Fm-3m SrO(100) on R-3m YOF(0001); ML-r2SCAN+rVV10; shortest distance across the interface 2.5 Å
F-43m ScPdSb(110) on Fm-3m CaO(100); ML-r2SCAN+rVV10; shortest distance across the interface 2.1 Å
SiC(110) [F-43m] deposited on SiSe2(100) [Ibam]; ML-r2SCAN+rVV10; shortest distance across the interface 2.3 Å
I4/mmm TiH2(101) on Pnma NiGe(001); ML-r2SCAN+rVV10; shortest distance across the interface 1.8 Å
Pd13Te3(100) [Fd-3m] deposited on PbTiO3(100) [P4mm]; ML-r2SCAN+rVV10; shortest distance across the interface 2.2 Å
CaF2(111) [Fm-3m] deposited on CuInS2(110) [I-42d], coincidence cell 2; ML-r2SCAN+rVV10; shortest distance across the interface 2.2 Å
CrB4(101) [Pnnm] deposited on Ni3Sn4(100) [C2/m]; ML-r2SCAN+rVV10; shortest distance across the interface 2.0 Å
Si3N4(10-10) [P31c] deposited on TlS2(110) [Pa-3]; ML-r2SCAN+rVV10; shortest distance across the interface 2.0 Å
KBr(100) [Fm-3m] deposited on BaO(100) [Fm-3m]; ML-r2SCAN+rVV10; shortest distance across the interface 3.0 Å
RbYS2(10-14) [R-3m] deposited on GaAs(110) [F-43m], coincidence cell 3; ML-r2SCAN+rVV10; shortest distance across the interface 2.4 Å
C2/m AlNbO4(20-1) on F-43m BN(100); ML-r2SCAN+rVV10; shortest distance across the interface 1.4 Å
Ni2B(110) [I4/mcm] deposited on Zr5Ge3(0001) [P6_3/mcm]; ML-r2SCAN+rVV10; shortest distance across the interface 2.3 Å
I4/mmm Pt2Si(112) on R-3m MoB2(10-14); ML-r2SCAN+rVV10; shortest distance across the interface 2.1 Å
Ag2ZnSnS4(103) [I-42m] deposited on ScVO4(100) [I4_1/amd]; ML-r2SCAN+rVV10; shortest distance across the interface 2.1 Å
NiSi(011) [Pnma] deposited on CdS(110) [F-43m]; ML-r2SCAN+rVV10; shortest distance across the interface 2.2 Å
KYS2(0001) [R-3m] deposited on GdAlO3(001) [Pnma]; ML-r2SCAN+rVV10; shortest distance across the interface 2.8 Å